Estimates from a network trained on simulations for known or invented materials:

With ML-HSE06+D3, we obtain for Cu2CdSiAs4 [Pmn21, no. 31] an estimated band gap of 0.22 eV. With ML-r2SCAN+rVV10 with HSE06 band edges, we obtain for Rh(001) on MgF2(100) (rutile structure) an electron barrier of 3.22 eV.